Estimates, from a fitted model

Each compound, then its ML-estimated thermal conductivity λ [W/(cm K)]
Cu6As4PbO17 0.0254
Pb2Sc5 intermetallic 0.0218
Ba4HoB3O10 0.0154
rubidium magnesium germanide RbMgGe 0.0160
SeCl6 [Pnma] 0.0120
Mg0.1Ge1.9VRh8 0.081
calcium erbium gallium oxide Ca4ErGa3O10 0.0258
aluminum tin selenide Al2Sn2Se5 0.0093
SiPtS4 0.167
zinc cadmium selenide Zn0.87Cd0.13Se 0.0433
gadolinium yttrium oxide Gd3YO6 0.0486
TbGeTe3 0.0098
potassium dysprosium oxide KDyO2 0.051
cadmium strontium telluride Cd0.93Sr0.07Te 0.0173
copper cadmium fluoride Cu0.37Cd0.63F2 0.0255
Zr1.12Ir0.98Al0.018Sn0.882 intermetallic 0.0493
TiCl1.2F2.8 0.0192
barium gadolinium rhodium oxide Ba4GdRh3O10 0.0160
CdMnPAs 0.0278
AgBSeO 0.0133
LuHgBi intermetallic [F-43m] 0.0169
cerium neodymium oxide Ce0.86Nd0.14O1.9 0.072
RbNdHgSe3 0.0066
zirconium zinc sulfide Zr3Zn4S10 [Fmmm] 0.0154
Au2Ge7Br8 0.0074
lanthanum titanium sulfide La6Ti2S15 0.0096
barium indium selenide BaIn4Se7 0.0056
NbCu3Se0.21S3.79 0.0346
Al0.06Ga0.94N 0.436
BiKOSe 0.0089
barium zinc iron arsenide BaZn0.77Fe1.23As2 0.0213
CaFPbBiS3 0.0092